Estimates for ideal, clean interfaces

- Pm-3m SrTl(100) on F-43m AlSb(100): ML-r2SCAN+rVV10 (remark: this method failed a lab check: work of separation) work of separation 1.7 J/m²
- Pb(111) (Fm-3m) on a PtS$_{2}$(0001) (P-3m1) substrate: ML-r2SCAN+rVV10 (remark: this method failed a lab check: work of separation) work of separation 0.7 J/m²
- Pnma CaH2(100) on I4/mmm Ba2HfS4(001): ML-r2SCAN+rVV10 work of separation 0.5 J/m²
- Fe(100) (Im-3m) on a ZnAl$_{2}$O$_{4}$(111) (Fd-3m) substrate: ML-r2SCAN+rVV10 (remark: this method failed a lab check: work of separation) work of separation 2.1 J/m²
- P4/nmm ZrSiS(001) on Pm-3m SrMg(110): ML-r2SCAN+rVV10 work of separation 1.2 J/m²
- Fm-3m Pt(100) on Fd-3m PrPt2(111): ML-r2SCAN+rVV10 work of separation 4.5 J/m²
- YAg(111) (Pm-3m) on a Nb$_{3}$Sn(111) (Pm-3n) substrate: ML-r2SCAN+rVV10 work of separation 2.7 J/m²
- P-3m1 Ag2F(10-10) on C2/m CoGe(001): ML-r2SCAN+rVV10 work of separation 2.2 J/m²
- NbRh$_{3}$(110) (Pm-3m) on a CsPbF$_{3}$(110) (Pm-3m) substrate: ML-r2SCAN+rVV10 (remark: this method failed a lab check: work of separation) work of separation 1.6 J/m²
- R-3m Y2C(10-14) on I4/mcm Ta2B(001): ML-r2SCAN+rVV10 work of separation 2.7 J/m²
- TiN(100) (Fm-3m) on a TaB(001) (Cmcm) substrate: ML-r2SCAN+rVV10 work of separation 3.2 J/m²
- Ta$_{2}$AlC(0001) (P6$_{3}$/mmc) on a V$_{3}$B$_{2}$(110) (P4/mbm) substrate: ML-r2SCAN+rVV10 work of separation 5.9 J/m²
- Pt(110) (Fm-3m) on a GaPO$_{4}$(10-12) (P3$_{1}$21) substrate: ML-r2SCAN+rVV10 (remark: this method failed a lab check: work of separation) work of separation 1.5 J/m²
- ErAs(100) (Fm-3m) on a TlErS$_{2}$(0001) (R-3m) substrate: ML-r2SCAN+rVV10 (remark: this method failed a lab check: work of separation) work of separation 0.3 J/m²
- Mo(100) (Im-3m) on a Bi$_{2}$Te$_{2}$Se(0001) (R-3m) substrate: ML-r2SCAN+rVV10 (remark: this method failed a lab check: work of separation) work of separation 2.2 J/m²
- Ti$_{3}$InN(100) (Pm-3m) on a Nb$_{4}$N$_{5}$(100) (I4/m) substrate: ML-r2SCAN+rVV10 work of separation 3.7 J/m²
- MoO$_{2}$(001) (P4$_{2}$/mnm) on a Ca$_{3}$BiN(100) (Pm-3m) substrate: ML-r2SCAN+rVV10 (remark: this method failed a lab check: work of separation) work of separation 2.1 J/m²
- P-6m2 TaN(10-10) on F-43m CuBr(110): ML-r2SCAN+rVV10 (remark: this method failed a lab check: work of separation) work of separation 0.5 J/m²
- F-43m TiNiSn(110) on Pnma YAlO3(100): ML-r2SCAN+rVV10 work of separation 1.7 J/m²
- Ce(001) on Y-ended YB2(11−21) (aluminium diboride structure): ML-r2SCAN+rVV10 (remark: this method has passed no lab check, and failed one on pairs that react) work of separation 1.9 J/m²
- Fm-3m Na2Te(111) on R-3m Ba3V2O8(0001): ML-r2SCAN+rVV10 work of separation 0.6 J/m²
- ZnPtF$_{6}$(01-12) (R-3) on a Bi$_{2}$O$_{3}$(010) (P2$_{1}$/c) substrate: ML-r2SCAN+rVV10 work of separation 0.4 J/m²
- CrB(021) (Cmcm) on an AuSn$_{4}$(001) (Ccce) substrate: ML-r2SCAN+rVV10 work of separation 2.9 J/m²
- P-31m Ta2N(10-10) on R-3c InF3(10-14): ML-r2SCAN+rVV10 (remark: this method failed a lab check: work of separation) work of separation 3.1 J/m²